formula & space group & functional & result \\
\hline
BiReS5 & C2221 & ML-PBE0 & ε_inf 6.7 \\
hexagonal Cl1 La1 O4 W1 & #174 & ML-HSE06 & ε_inf 3.6 \\
hexagonal In10 Mn3 Na2 S28 Y6 & #174 & ML-r2SCAN and HSE06 & ε_inf 5.9 \\
tetragonal Ba4 Na1 S4 Si1 & #82 & ML-r2SCAN & high-frequency dielectric constant ε∞ (r2SCAN) 5.1 \\
monoclinic Ba1 H2 Hf3 La4 O13 & #6 & ML-HSE06 & ε_inf 4.2 \\
monoclinic Bi2 Ni1 Se5 Sr1 & #14 & ML-r2SCAN and PBEsol+U & ε_inf 15 \\
trigonal Al2 O6 Ru1 V1 & #143 & ML-HSE06 & ε_inf 5.5 \\
monoclinic Ni3 O8 Ta2 & #14 & ML-HSE06 & ε_inf 4.4 \\
orthorhombic Cd1 Lu2 O5 Zn1 & #33 & ML-r2SCAN and HSE06 & ε_inf 3.9 \\
In3Ga21As8P4N4 & Cmc21 & ML-HSE06 & ε_inf 11 \\
trigonal Al7 Li1 N6 O2 & #164 & ML-HSE06 & ε_inf 3.7 \\
monoclinic Pa1 Se6 Tl3 V2 & #12 & ML-HSE06 & ε_inf 9 \\
tetragonal Al2 As2 Se2 Si1 & #111 & ML-r2SCAN & high-frequency dielectric constant ε∞ (r2SCAN) 7.5 \\
monoclinic Al2 Be1 In2 S7 & #5 & ML-r2SCANh & ε_inf 5.0 \\
cubic Ag1 Ba2 Bi1 & #225 & ML-HSE06 & ε_inf 24 \\
Sc4CoNi3HO10 & C2/c & ML-PBEsol+U & ε_inf 5.3 \\
triclinic As2 Co1 F12 O4 Se2 & #2 & ML-HSE06 & ε_inf 2.3 \\
hexagonal Ag1 Bi1 O2 & #194 & ML-HSE06 & ε_inf 5.5 \\
rhombohedral B1 Be2 F2 K1 O3 & #155 & ML-HSE06 & ε_inf 2.1 \\
monoclinic B2 Ca1 H11 N2 & #14 & ML-r2SCAN and r2SCAN+rVV10 & ε_inf 2.6 \\
monoclinic Ca1 N3 W1 & #12 & ML-r2SCAN & high-frequency dielectric constant ε∞ (r2SCAN) 7.6 \\
triclinic C₁₀H₄CuN₅O₂ & #2 & ML-r2SCAN & high-frequency dielectric constant ε∞ (r2SCAN) 4.0 \\
trigonal Cs1 F6 Ir1 Li1 & #149 & ML-HSE06 & ε_inf 2.1 \\
monoclinic Hf8 Na14 O46 Si1 Te7 & #14 & ML-HSE06 & ε_inf 3.5 \\